# Surrogate-model predictions for known or invented materials (not calculations)

At the ML-r2SCAN+rVV10 level, C19H18OMo (P-1) shows a mean electron effective mass of 10.3 m_e.